Rough figures, taken from calculations and perturbed at random.

The entry for As substituting for Si complexed with a Si monovacancy in zinc-blende Si0.5Ge0.5 (F-43m, alloy with ordered site occupancy) (remark: As_Si–v_Si(0) can rearrange into a lower defect; As_Si–v_Si(-1) can rearrange into a lower defect) records the approximate DFT-r2SCAN transition level above valence band (0/-1) as about 0.50 eV.
Using approximate DFT-r2SCAN, we find that the transition level above valence band (+2/+1) for O at a substitutional site complexed with S at a substitutional site in diamond (C) is about 0.2 eV.
In approximate DFT-r2SCAN, the transition level above valence band (+1/0) associated with C substituting for Si in beta-Si3N4 (P63/m) is 0.06 eV.
The approximate r2SCAN (VASP, on a learned potential's structure, coarse mesh) prediction for the segregation energy per defect of a Σ5(310) grain boundary in Mo with S for its roomy atom is -2.34 eV.
Note that the approximate r2SCAN+rVV10 work of separation for Fm-3m HfO2(110) on P-4m2 AlInP2(100) [zincblende (110)] is about 1.19 J/m².
Estimated binding energy (positive if they attract) (between neutral defects) for C substituting for O complexed with Mg substituting for In in bixbyite In2O3 (Ia-3) (remark: C_O–Mg_In(+3) has rearranged away from the named sites) (approximate DFT-HSE06): 2.63 eV.
The approximate DFT-r2SCAN value of the segregation energy (from the interior of Si) for Be in place of Ge or Si at the interface of Si0.5Ge0.5 on Si(001) (1.69×10¹⁴ per cm²) (remark: the alloy is an ordered stand-in) is -0.5 eV.
For a vertical PtTeSe/phosphorene heterostructure of monolayers (remark: this method failed a lab check: barrier for holes), we find the approximate r2SCAN+rVV10 with HSE06 band edges hole barrier from the lower sheet into the upper to be -0.09 eV.
The entry for BiITe on WS2 (remark: this method failed a lab check: barrier for holes) records the approximate r2SCAN+rVV10 with HSE06 band edges hole barrier from the lower sheet into the upper as about 0.23 eV.
We consider the Ru (11-22) GB with C interstitials at sites 2 and 3, for which the approximate r2SCAN (Ansatz, relaxing) segregation energy per defect is -0.96 eV.
Entry for Ag (111)/AlSb (110) (remark: this method failed a lab check: work of separation): approximate r2SCAN+rVV10 work of separation = 0.95 J/m².
Estimated work of separation for Fd-3m C(110) on F-43m GaSb(110) (approximate r2SCAN+rVV10): about 3.17 J/m².
